Surrogate-model predictions

- R-3m PtCoO2(01-12) on Cmcm ZrGe2(021): ML-r2SCAN+rVV10 W_sep 1.95 J/m^2
- P4/mmm FePt (101) with an Im-3m Li (100) overlayer: ML-r2SCAN+rVV10 W_sep 2.62 J/m^2
- P63/mmc Ho(0001) on Fm-3m NaI(100): ML-r2SCAN+rVV10 (remark: this method failed a lab check: work of separation) W_sep 0.43 J/m^2
- P63/m Nb3S4 (10-10) with a P213 PdGa (110) overlayer: ML-r2SCAN+rVV10 W_sep 1.68 J/m^2
- TiN (001) in contact with Mo2C (110): ML-r2SCAN+rVV10 (remark: this method has passed no lab check, and failed one on pairs that react) W_sep 2.98 J/m^2
- I-4 ZnIn2Te4 (100) with an Imma Zn2SnO4 (001) [spinel (100)] overlayer: ML-r2SCAN+rVV10 W_sep 0.66 J/m^2
- P63/mcm Zr5Si3(10-10) on F-43m GaP(110): ML-r2SCAN+rVV10 (remark: this method failed a lab check: work of separation) W_sep 2.64 J/m^2
- Fd-3m MgAl2O4(111) on P-3m1 ZrSe2(0001): ML-r2SCAN+rVV10 W_sep 0.81 J/m^2
- C2/m Gd3BiO3 (001) with a P63/mcm Sc5Si3 (0001) overlayer: ML-r2SCAN+rVV10 (remark: this method failed a lab check: work of separation) W_sep 2.24 J/m^2
- Pbcn CaNb2O6 (100) with a P-4m2 AlInP2 (112) [zincblende (110)] overlayer: ML-r2SCAN+rVV10 W_sep 0.59 J/m^2
- I-42d ZnGeAs2 (110) with a Cmc21 HfGeTe4 (010) overlayer: ML-r2SCAN+rVV10 W_sep 0.32 J/m^2
- P42/mnm GeO2 (110) with a P-6m2 WC (10-11) overlayer: ML-r2SCAN+rVV10 (remark: this method failed a lab check: work of separation) W_sep 2.11 J/m^2
- Pm-3m YPd3 (110) with a R-3m HgIn (01-12) overlayer: ML-r2SCAN+rVV10 W_sep 2.73 J/m^2
- P63/mmc MoS2 (0001) with a Fm-3m CoSi2 (111) overlayer: ML-r2SCAN+rVV10 (remark: this method failed a lab check: work of separation) W_sep 0.37 J/m^2
- R-3m Bi(0001) on Fm-3m Au(110): ML-r2SCAN+rVV10 W_sep 1.2 J/m^2
- P6/mmm LaZn5 (10-10) with a P63/mmc Ta2GaC (0001) overlayer: ML-r2SCAN+rVV10 W_sep 3.66 J/m^2